Estimates for ideal, clean interfaces

ML-estimated r2SCAN+rVV10 run on Fm-3m Rb2S(110) on R-3m Bi2GeTe4(0001) finished: work of separation = 0.33 J/m²
ML-estimated r2SCAN+rVV10 run on Sb(0001)/quartz-structured GeO2(0001) interface (remark: this method failed a lab check: a work of adhesion's change between two substrates) finished: work of separation = 0.27 J/m²
ML-estimated r2SCAN+rVV10 run on Ru5Si3(110) on a Ga2Te5(101) substrate (remark: this method failed a lab check: work of separation) finished: work of separation = 2.2 J/m²
ML-estimated r2SCAN+rVV10 run on Pd2Si(0001) on a LaGa2(0001) substrate finished: work of separation = 2.68 J/m²
ML-estimated r2SCAN+rVV10 run on Li(110) on a SrMg(110) substrate finished: work of separation = 1.01 J/m²
ML-estimated r2SCAN+rVV10 run on TiTe2(0001) on a Ta3B2(100) substrate finished: work of separation = 1.68 J/m²
ML-estimated r2SCAN+rVV10 run on TiSb2(101) on a Na2S(110) substrate (remark: this method failed a lab check: work of separation) finished: work of separation = 0.73 J/m²
ML-estimated r2SCAN+rVV10 run on FePd(101) on a CaO(100) substrate (remark: this method failed a lab check: work of separation) finished: work of separation = 0.91 J/m²
ML-estimated r2SCAN+rVV10 run on SiSe2(110) on a MgAl2O4(100) substrate finished: work of separation = 0.26 J/m²
ML-estimated r2SCAN+rVV10 run on Pd(111)/Sn-terminated SrSnO3(010) interface (remark: this method failed a lab check: a work of adhesion's change between two substrates) finished: work of separation = 1.8 J/m²
ML-estimated r2SCAN+rVV10 run on V(110) on WSi2(101) (molybdenum disilicide structure) (remark: this method has passed no lab check, and failed one on pairs that react) finished: work of separation = 4.55 J/m²
ML-estimated r2SCAN+rVV10 run on Mo3Ge(100) on a TbHg(100) substrate finished: work of separation = 3.25 J/m²
ML-estimated r2SCAN+rVV10 run on Bi2Al4O9(100) on a Sb2Se3(100) substrate finished: work of separation = 0.34 J/m²
ML-estimated r2SCAN+rVV10 run on Ta(100) on a Mg3Sb2(01-11) substrate (remark: this method failed a lab check: work of separation) finished: work of separation = 2.14 J/m²
ML-estimated r2SCAN+rVV10 run on CoSi2(110) on a Cu2SnS3(010) substrate (remark: this method failed a lab check: work of separation) finished: work of separation = 1.99 J/m²
ML-estimated r2SCAN+rVV10 run on FePt(001) on a Sr3V2O8(0001) substrate (remark: this method failed a lab check: work of separation) finished: work of separation = 0.96 J/m²